Machine-learning estimates, not calculations

{"compound": "hafnium(IV) oxide (HfO2)", "space_group": "Pca21", "system": "Mg_Hf–Ni_i complex", "method": "ML-predicted HSE", "remark": "shallow levels aren't counted", "transition level above valence band (-2/-4) [eV]": 5.76}
{"compound": "cubic scandium sesquioxide", "space_group": "Ia-3", "system": "Cl_O–Va_O complex", "method": "estimated HSE", "remark": "shallow levels aren't counted", "transition level above valence band (+1/0) [eV]": 5.05}
{"compound": "indium gallium zinc oxide (InGaZnO4)", "space_group": "P2/m", "system": "Na_Ga–Na_Ga complex, ordered alloy structure", "method": "estimated HSE", "remark": "shallow levels aren't counted", "transition level above valence band (-2/-3) [eV]": 1.61}
{"compound": "wurtzite gallium mononitride", "space_group": "P63mc", "system": "Hf_Ga–Li_Ga complex", "method": "ML-predicted HSE", "remark": "shallow levels aren't counted", "transition level above valence band (+1/0) [eV]": 0.13}
{"compound": "ordered Hf0.5Zr0.5O2", "space_group": "Pc", "system": "Be_Hf–Fe_Hf complex, ordered alloy structure", "method": "ML-HSE", "remark": "shallow levels aren't counted", "transition level above valence band (-3/-4) [eV]": 3.59}
{"compound": "cubic diamond (carbon)", "system": "Cr_i–Mn_i complex", "method": "ML-HSE", "remark": "shallow levels aren't counted", "transition level above valence band (0/-1) [eV]": 4.87}
{"compound": "rutile GeO2", "space_group": "P42/mnm", "system": "As on O's site next to Mo on Ge's site", "method": "estimated HSE", "remark": "shallow levels aren't counted", "transition level above valence band (+2/+1) [eV]": 1.28}
{"compound": "alpha-aluminum(III) oxide", "system": "Li_Al–O_i complex", "method": "estimated HSE", "remark": "shallow levels aren't counted", "transition level above valence band (0/-1) [eV]": 1.73}